Predictions of a model fitted to DFT

When the β-Al1.25In0.25Ga0.5O3/β-Ga0.75Al1.25O3 interface, pseudomorphic on β-Ga2O3(001) is calculated with an ML model of a dielectric-dependent hybrid + SOC (remark: this method failed a lab check), the conduction band offset ΔE_c (positive if lower in the first layer) is 0.4 eV.

When the BaTi0.5Sn0.5O3/CaSnO3 interface, pseudomorphic on PbSn0.5Ti0.5O3(001) is calculated with an ML model of a dielectric-dependent hybrid + SOC (remark: this method failed a lab check), the conduction band offset ΔE_c (positive if lower in the first layer) is -0.7 eV.

We ran an ML model of a dielectric-dependent hybrid + SOC on the SrTiO3/CaSnO3 interface, pseudomorphic on NdGaO3(001) (remark: this method failed a lab check) and found that its conduction band offset ΔE_c (positive if lower in the first layer) is 0.7 eV.

We ran an ML model of a dielectric-dependent hybrid + SOC on the BaSnO3/AgTaO3 interface, pseudomorphic on PbZr0.75Ti0.25O3(001) (remark: this method failed a lab check) and found that its conduction band offset ΔE_c (positive if lower in the first layer) is 0.9 eV.

When the LaSc0.5Al0.5O3/NaSbO3 interface, pseudomorphic on NaSbO3(001) is calculated with an ML model of a dielectric-dependent hybrid + SOC (remark: this method failed a lab check), the conduction band offset ΔE_c (positive if lower in the first layer) is -3.4 eV.

When the BaZrO3/Ba0.5Pb0.5Zr0.5Sn0.5O3 interface, pseudomorphic on SrTiO3(001) is calculated with an ML model of a dielectric-dependent hybrid + SOC (remark: this method failed a lab check), the conduction band offset ΔE_c (positive if lower in the first layer) is -0.3 eV.

When the β-Al1.25In0.25Ga0.5O3/β-Ga0.5Al1.5O3 interface, pseudomorphic on β-Al1.25Ga0.75O3(−201) is calculated with an ML model of a dielectric-dependent hybrid + SOC (remark: this method failed a lab check), the conduction band offset ΔE_c (positive if lower in the first layer) is 0.6 eV.

When the BaTi0.75Hf0.25O3/Ca0.5Sr0.5HfO3 interface, pseudomorphic on PbHfO3(001) is calculated with an ML model of a dielectric-dependent hybrid + SOC (remark: this method failed a lab check), the conduction band offset ΔE_c (positive if lower in the first layer) is 2.4 eV.

When the Bi0.5La0.5AlO3/BaTiO3 interface, pseudomorphic on BaTiO3(001) is calculated with an ML model of a dielectric-dependent hybrid + SOC (remark: this method failed a lab check), the conduction band offset ΔE_c (positive if lower in the first layer) is -1.0 eV.

When β-Al0.5In0.25Sc1.25O3/β-AlGaO3 on β-Ga2O3(−201) is calculated with an ML model of a dielectric-dependent hybrid + SOC (remark: this method failed a lab check), the conduction band offset ΔE_c (positive if lower in the first layer) is -0.5 eV.

We ran an ML model of a dielectric-dependent hybrid + SOC on SrZr0.25Hf0.75O3/BiScO3 on PbZr0.75Sn0.25O3(001) (remark: this method failed a lab check) and found that its conduction band offset ΔE_c (positive if lower in the first layer) is -1.6 eV.

When the β-Al0.5In0.25Ga1.25O3/β-Ga1.25Al0.75O3 interface, pseudomorphic on β-AlIn0.25Ga0.75O3(010) is calculated with an ML model of a dielectric-dependent hybrid + SOC (remark: this method failed a lab check), the conduction band offset ΔE_c (positive if lower in the first layer) is 0.6 eV.

We ran an ML model of a dielectric-dependent hybrid + SOC on the SrSn0.75Zr0.25O3/SrHfO3 interface, pseudomorphic on CaZrO3(001) (remark: this method failed a lab check) and found that its conduction band offset ΔE_c (positive if lower in the first layer) is 1.0 eV.

We ran an ML model of a dielectric-dependent hybrid + SOC on the β-Ga0.5Al1.5O3/β-Ga2O3 interface, pseudomorphic on β-AlIn0.25Ga0.75O3(−201) (remark: this method failed a lab check) and found that its conduction band offset ΔE_c (positive if lower in the first layer) is -1.2 eV.

We ran an ML model of a dielectric-dependent hybrid + SOC on the Ag0.5K0.5TaO3/KSbO3 interface, pseudomorphic on Ba0.5Sr0.5TiO3(001) (remark: this method failed a lab check) and found that its conduction band offset ΔE_c (positive if lower in the first layer) is -2.6 eV.

We ran an ML model of a dielectric-dependent hybrid + SOC on β-Al0.5In0.25Ga1.25O3/β-Al1.25In0.25Ga0.5O3 on β-In0.25Ga1.75O3(−201) (remark: this method failed a lab check) and found that its conduction band offset ΔE_c (positive if lower in the first layer) is 0.5 eV.

We ran an ML model of a dielectric-dependent hybrid + SOC on the β-Al1.25In0.25Ga0.5O3/β-Ga1.75Al0.25O3 interface, pseudomorphic on β-AlGaO3(001) (remark: this method failed a lab check) and found that its conduction band offset ΔE_c (positive if lower in the first layer) is -0.4 eV.

When the Pb0.5Ba0.5SnO3/NaSb0.5Ta0.5O3 interface, pseudomorphic on Ba0.5Pb0.5ZrO3(001) is calculated with an ML model of a dielectric-dependent hybrid + SOC (remark: this method failed a lab check), the conduction band offset ΔE_c (positive if lower in the first layer) is 0.9 eV.

When the SrTi0.75Sn0.25O3/PbHfO3 interface, pseudomorphic on BaTiO3(001) is calculated with an ML model of a dielectric-dependent hybrid + SOC (remark: this method failed a lab check), the conduction band offset ΔE_c (positive if lower in the first layer) is 0.1 eV.

We ran an ML model of a dielectric-dependent hybrid + SOC on PbSn0.25Ti0.75O3/CaZrO3 on LaInO3(001) (remark: this method failed a lab check) and found that its conduction band offset ΔE_c (positive if lower in the first layer) is 2.3 eV.

When the β-Al0.75In0.5Ga0.75O3/β-Al0.25In0.5Ga1.25O3 interface, pseudomorphic on β-Al1.5In0.25Ga0.25O3(001) is calculated with an ML model of a dielectric-dependent hybrid + SOC (remark: this method failed a lab check), the conduction band offset ΔE_c (positive if lower in the first layer) is -0.2 eV.

When Ba0.5Sr0.5ZrO3/NaSbO3 on PbSnO3(001) is calculated with an ML model of a dielectric-dependent hybrid + SOC (remark: this method failed a lab check), the conduction band offset ΔE_c (positive if lower in the first layer) is -3.0 eV.

When the β-AlGa0.75In0.25O3/β-Ga1.5In0.5O3 interface, pseudomorphic on β-Ga2O3(010) is calculated with an ML model of a dielectric-dependent hybrid + SOC (remark: this method failed a lab check), the conduction band offset ΔE_c (positive if lower in the first layer) is -1.1 eV.

When β-In0.5Ga1.5O3/β-Al1.25In0.25Ga0.5O3 on β-Al0.5Ga1.5O3(010) is calculated with an ML model of a dielectric-dependent hybrid + SOC (remark: this method failed a lab check), the conduction band offset ΔE_c (positive if lower in the first layer) is 1.3 eV.